Values estimated by a neural network for materials that may not exist (not calculations):

With ML-DFT-r2SCAN, we obtain for the (101̄0) surface plane of GaTaO₄ (P6₃mc) (from the bulk band edges) an ionization potential (IP) of 8.34 eV.
With ML-DFT-HSE06, we obtain for the (001) surface plane of Li₃PaO₄ (I4/mmm) (from the bulk band edges) an ionization potential (IP) of 5.34 eV.